Machine-learning estimates for materials that may not exist:

BaCo2Ga3 (Cmcm)
functional: ML-r²SCAN
estimated Eg: 0.0 eV

TiGe2O6 (3 1 1) surface (Pbcn)
functional: ML-r2SCAN+rVV10
γ_surf: 1.5 J/m^2